Machine-learning estimates, not calculations

Crystal  Method  Remark  W_sep [J/m^2]
CuPd(110) on top of sinoite-type Si2N2O(110)  ML-predicted r2SCAN+rVV10  this method failed its lab check  1.9
P63/mmc Be(0001) on Pm-3m CsPbCl3(100)  ML-predicted r2SCAN+rVV10  this method failed a lab check: work of separation  0.5
rhombohedral PtTe(0001)/cubic PdCu3(111) interface  ML-predicted r2SCAN+rVV10  -  1.6
Pm-3m LaB6(111) on Cmcm SnSe(010)  ML-predicted r2SCAN+rVV10  this method failed a lab check: work of separation  0.6